All results below come from a machine-learned surrogate that estimates what the named method would give; none is a calculation or measurement. Some random noise has been added.

The segregation energy (negative when the best interface site is more stable than a site inside the semiconductor) that surrogate r2SCAN assigns to a single Nb interstitial where Ir meets Si(001) (remark: an idealized interface) is -2.65 eV.
We report the surrogate r2SCAN segregation energy (final minus initial energy as the dopant leaves the semiconductor interior for the best interface site) for the S_i defect at an interface site in the YGa (relaxed from COD 2310244)/Si(111) stack (remark: an idealized interface) as about -5.3 eV.
In the case of a single C atom replacing Si in the interfacial region of amorphous CaO/Si(001) (remark: an idealized interface; a learned potential made the glass), the segregation energy from surrogate r2SCAN is -0.7 eV.
Surrogate r2SCAN | Nb at an interstitial site sitting between the Pd film and the SiGe(001) surface (remark: an idealized interface) | best-site segregation energy (interface minus semiconductor interior) | -2.1 eV
Question: For an interface between Sb and Ge(110) containing the Cu_i defect (remark: an idealized interface), what is the solute segregation energy (energy with the dopant at its preferred interface site less that with it in the semiconductor) in surrogate r2SCAN? Answer: -1.6 eV.
This section concerns Cu at an interstitial site at the junction of TaN and Si(111) (remark: an idealized interface), whose interfacial segregation energy (energy at the preferred interface site, taking the semiconductor interior as zero) in surrogate r2SCAN is -0.8 eV.
According to surrogate r2SCAN, the interface segregation energy (referenced to the dopant inside the semiconductor, negative if the best interface site attracts it) for substitutional Te at the SiGe(001) face beneath a layer of V3Si (A15) (remark: an idealized interface) equals about -1.8 eV.
Estimated interface segregation energy (referenced to the dopant inside the semiconductor, negative if the best interface site attracts it) for Se occupying one Ge site in the interfacial region of ZrNi2Ga/Ge(110) (remark: an idealized interface) (surrogate r2SCAN): about -3.0 eV.
Surrogate r2SCAN predicts the solute segregation energy (energy with the dopant at its preferred interface site less that with it in the semiconductor) for substitutional As in the interfacial region of Yb3Ge5/Ge(111) (remark: an idealized interface) to be about -1.1 eV.
The short answer is that the surrogate r2SCAN segregation energy for an extra Al atom between lattice sites at the plane of contact between Au2Ga (relaxed from COD 1510410) and Si(110) (remark: an idealized interface) is -2.9 eV.
Evaluating the minimum segregation energy (interface minus semiconductor interior, at the most favourable site) for Ge on the Si sublattice at the junction of V3B2 and Si(001) (remark: an idealized interface) with surrogate r2SCAN gives about 0.0 eV.
For the minimum segregation energy (interface minus semiconductor interior, at the most favourable site) for a single Ga atom replacing Si located at the SiGe(001)/YRh2 boundary (remark: an idealized interface), the surrogate r2SCAN value is -0.84 eV.
Method: surrogate r2SCAN; property: segregation energy (best interface site versus semiconductor bulk, negative values favour pile-up); structure: one Cu atom in an interstitial position at the boundary between Ge(111) and a film of TiSi2 (remark: an idealized interface); value: -1.3 eV.
For the best-site segregation energy of one Ni atom in an interstitial position at the buried interface of VSn2-covered Ge(111) (remark: an idealized interface), surrogate r2SCAN yields about -1.8 eV.
For substitutional P at the interface between V and SiGe(110) (remark: an idealized interface), surrogate r2SCAN gives the interfacial dopant segregation energy as -1.8 eV.
